Rough figures, taken from calculations and perturbed at random

approximate HSE06 gives C occupying one Ga site directly beside Mg substituting for Ga in wurtzite GaN (P63mc) a transition level above valence band (+1/0) of 1.02 eV.
approximate HSE06 predicts that Li on Zn's site next to N on O's site in InGaZnO4 (P2/m) (an ordered alloy) has a defect-pair binding energy for Li_Zn(-1) + N_O(0) → Li_Zn–N_O(-1) of -0.07 eV.
approximate HSE06 gives a vacancy of C next to a vacancy of C in 3C-SiC (F-43m) a binding energy associated with v_C(0) + v_C(+1) → v_C–v_C(+1) of 1.31 eV.
approximate r2SCAN gives Si interstitial [+2] in zinc-blende GaSb a rate-limiting migration barrier (in all three dimensions) of 1.02 eV.
approximate HSE06 gives N on O moving with a neighbouring V_O carrying total charge +1 in quartz-type GeO2 (remark: r2SCAN's barrier changed by -0.34 eV from the smaller supercell to the larger, so it may not be converged in the cell's size; In r2SCAN a form with the empty site further from the guest, or the host further rearranged, lies up to 1.4 eV below the lowest compact form; The r2SCAN search in 243 sites also met a path whose top is at only about 2.0 eV) a migration barrier (in all three dimensions) of 2.73 eV.
approximate HSE06 gives a complex of aluminum replacing a silicon atom and an Al_Si substitution in zircon, ZrSiO4 a reaction energy gain for Al_Si(-1) + Al_Si(-1) → Al_Si–Al_Si(-2) of -0.05 eV.
approximate HSE06 predicts that substitutional Ga on the Hf site as a nearest neighbour of Ga at a site normally held by Hf in Hf0.5Zr0.5O2 in hafnia's polar orthorhombic form, with Hf and Zr in alternate (001) planes has a fixed-charge binding energy (q = -2) of 0.02 eV.
approximate HSE06 gives a single Ga atom replacing Al adjacent to a vacancy left by a missing Al atom in α-Al2O3 (R-3c) (remark: Ga_Al–v_Al(+1) can rearrange into a lower defect; Ga_Al–v_Al can rearrange into a lower defect; the host may rearrange around v_Al(+1); v_Al can rearrange into a lower defect) a binding energy of the complex formed via Ga_Al(0) + v_Al(+1) → Ga_Al–v_Al(+1) of 0.22 eV.
approximate HSE06 gives the O_i-O_i complex in α-quartz SiO2 (remark: O_i–O_i(-3) is lower with its parts further apart; O_i–O_i(-3) may not be converged) an energy lowering upon pairing, O_i(-2) + O_i(-1) → O_i–O_i(-3) of -1.52 eV.
approximate HSE06 gives nitrogen substituting for oxygen next to niobium replacing a tin atom in tetragonal rutile SnO2 a +1/0 ionization level above the VBM of 0.94 eV.
approximate HSE06 predicts that the nearest-neighbour configuration of Ti substituting for Al and Be at a site normally held by Al in wurtzite AlN has a position of the -1/-2 level above the VBM of 5.8 eV.
approximate HSE06 predicts that the silicon vacancy beside a B_Si substitution in zinc-blende SiGe (an ordered alloy) (remark: B_Si–v_Si(+1) can rearrange into a lower defect; B_Si–v_Si can rearrange into a lower defect) has a (+1/0) level measured from the valence band maximum of -0.22 eV.
approximate HSE06 predicts that a complex of Cu at a Ga site and Te replacing an As atom in zinc-blende GaAs (F-43m) has a 0/-1 level relative to the VBM of 0.08 eV.
approximate HSE06 gives Hf on La's site next to interstitial O in A-type La2O3 an association energy for Hf_La(+1) + O_i(0) → Hf_La–O_i(+1) of 0.75 eV.
approximate HSE06 gives the nearest-neighbour pair of one C atom in place of a host O atom and the Hf_In substitutional defect in bixbyite In2O3 a binding energy when E_F lies at the conduction band's bottom of -0.2 eV.
approximate HSE06 gives one N atom in place of a host O atom and a single H interstitial side by side in sinoite (Si2N2O) a distance of the +1/0 level below the conduction band of 6.49 eV.